a-GeSiSbTeSe (atomic ratio Ge:Si:Sb:Te:Se = 24:7:12:38:19) was studied in an ML model of a learned potential, where its dens. equals 4.99 g/cm³.

a-Al–Ga–O–N (22.6 at.% Al, 18.5 at.% Ga, 52.9 at.% O and 5.9 at.% N) was studied in an ML model of a learned potential, where its dens. equals 3.60 g/cm³.

a-Mg–Si–Sr–O (24.5 at.% Mg, 12.7 at.% Si, 6.6 at.% Sr and 56.3 at.% O) was studied in an ML model of a learned potential, where its dens. equals 3.15 g/cm³.

a-GeTe3 was studied in an ML model of a learned potential, where its dens. equals 5.33 g/cm³.